Within ML-HSE06 with spin–orbit coupling, the junction between In$_{0.5}$Ga$_{0.5}$As$_{0.5}$P$_{0.5}$ and GaAs, strained to GaAs (001) (remark: this method failed a lab check) is found to have a VBO (first layer − the second layer) of -0.11 eV. Within ML-HSE06 with spin–orbit coupling, the junction between InGaSb (In content 6.25%) and AlGaN (Al content 50%), strained to Al$_{0.1875}$Ga$_{0.8125}$N (0001) (remark: this method failed a lab check) is found to have a VBO (first layer − the second layer) of 2.43 eV.